Approximate values from a learned model.

We ran ML-r2SCAN+rVV10 on C15H8BrCl2FO [Pc, no. 7] and found that its CBM effective mass is 5.6 m_0.

When TcIrSi3 [Pbcn] is calculated with ML-r²SCAN, the CBM effective mass is 0.89 m_0.

We ran ML-r²SCAN on AgBi2O3F [P21/m] and found that its CBM effective mass is 0.60 m_0.

When La2GaRhS6 [P21/c] is calculated with ML-r2SCAN+U, the CBM effective mass is 0.80 m_0.